Output of a DFT surrogate for materials that may not exist.

When the P interstitial (P_i) in Sr3Ga3SbSi2O14 (P321) is calculated with an ML model of the study of a defect (r2SCAN, against HSE06's band edges) (remark: further charges may be stable), the E_f(defect) at E_F = (E_V + E_C)/2 for the most favorable chemical potentials is 4.7 eV. When amorphous 60.8ZnO–10.5Nb2O5–21GeO2–7.7SiO2 (mol%) is calculated with ML-r2SCAN+rVV10 (remark: a learned potential made the glass), the formation energy per atom is -2.1 eV atom⁻¹. We ran ML-r2SCAN meta-GGA on the (0001) surface of Ti3N2Al (P63/mmc) and found that its WF is 4.6 eV. When the (10-1) surface plane of CaY2S3 (C2/m) is calculated with ML-r2SCAN meta-GGA, the WF is 2.0 eV. We ran ML-r2SCAN meta-GGA on amorphous Nb40Te32Mg28 oxide (remark: a learned potential made the glass) and found that its low-frequency dielectric constant is 19. We ran ML-r2SCAN+rVV10 on Pnma Tl2BeF4(001) on Pnma CaZrO3(010), fit 2 (remark: this method failed a lab check) and found that its work of separation is 1.0 J m-2. We ran ML-r2SCAN+rVV10 on Na2Sc6O13 (C2/m) and found that its bulk modulus B_0 is 120 GPa. We ran ML-r2SCAN meta-GGA on calcium metaplumbate (R3c) and found that its electron effective mass m* is 0.3 m_0. When HfBe2Ni2Mo4O13 (P-1) is calculated with ML-r2SCAN+U, the hole effective mass m_p* is 8 m_0. We ran ML-r2SCAN meta-GGA on AlTi3Se6 (P2/c) and found that its predicted band-gap energy is 0.0 eV. We ran ML-r2SCAN meta-GGA on CaPdO3 (R3c) and found that its electron effective mass m* is 1.4 m_0. We ran ML-r2SCAN+rVV10 on SrGeLa2Te4 (P2/m) and found that its predicted band-gap energy is 0.5 eV. We ran ML-r2SCAN+rVV10 on the (001) surface of MgCu2Ge (I41/amd) and found that its surface energy γ is 1.0 J m-2. When the (10-11) surface of KSbSe2 (R-3m) is calculated with ML-r2SCAN+rVV10, the surface energy γ is 0.3 J m-2. We ran ML-r2SCAN+rVV10 on amorphous Si0.78Ge0.13Al0.06Zr0.03O0.924N0.697 (remark: a learned potential made the glass) and found that its density is 3.0 g/cc. We ran ML-HSE06 hybrid DFT on Co6CuS13O (Fmmm) and found that its predicted band-gap energy is 0.0 eV. When the (001) surface plane of copper cadmium tin sulfide (I-42m) is calculated with ML-r2SCAN meta-GGA, the valence band maximum below the vacuum level is 5.1 eV. We ran an ML model of a dielectric-dependent hybrid+SOC on the CaSnO3–Ba0.5Ca0.5Zr0.25Hf0.75O3 heterointerface, strained to Ba0.5Sr0.5TiO3 (001) (remark: this method failed a lab check) and found that its valence band offset of CaSnO3 with respect to Ba0.5Ca0.5Zr0.25Hf0.75O3 is -0.3 eV. We ran ML-r2SCAN meta-GGA on Ge(AsO4)F (Pnma) (remark: without LO-TO splitting) and found that its ω_max(Γ) is 1002 cm-1. We ran ML-r2SCAN meta-GGA on the TaPd3/SiGe(100) interface and found that its areal energy density of the interface is 0.2 J m-2. When the (0001) surface plane of HgGe3Te5S3 (P-31c) is calculated with an ML model of the study of adsorption in HSE06 (starting from r2SCAN's structures), the DFT-HSE06 adsorption energy of atomic hydrogen is 0.4 eV. When Cu2Hf2O5 (P-1) is calculated with ML-r2SCAN meta-GGA, the bulk modulus B_0 is 110 GPa. When the (010) surface plane of Fr4HBr3 (Cmmm) is calculated with ML-r2SCAN+rVV10, the valence band maximum below the vacuum level is 4.3 eV. We ran ML-r2SCAN meta-GGA on the (100) surface plane of La2CoIr (Amm2) and found that its WF is 2.4 eV. When C18H16VN6O2S2 (P-1) is calculated with ML-r2SCAN+rVV10, the bulk modulus B_0 is 14 GPa. We ran ML-r2SCAN meta-GGA on Ti3Pd2C2 (R-3m) and found that its predicted band-gap energy is 0.0 eV. We ran ML-r2SCAN+rVV10 on bilayer IrFeCl5 (remark: this method failed a lab check) and found that its work of separation is 0.22 J m-2. We ran ML-r2SCAN+rVV10 with HSE06 band edges on Rh(111)/β-gallia-type Al2O3(100) and found that its Schottky barrier Φ_n is 3.0 eV. When a cubic HfN(100)/B2 TbZn(110) stack is calculated with ML-r2SCAN+rVV10 (remark: this method failed a lab check), the work of separation is 2.2 J m-2. When a cubic CaO(100)/tetragonal KAlF4(001) stack is calculated with ML-r2SCAN+rVV10 (remark: this method failed a lab check), the work of separation is 0.3 J m-2. When bilayer FeOCl is calculated with ML-r2SCAN+rVV10 (remark: this method failed a lab check), the work of separation is 0.22 J m-2. When CaNiAgAu (F-43m) is calculated with ML-r2SCAN meta-GGA, the plasma frequency is 5.0 eV.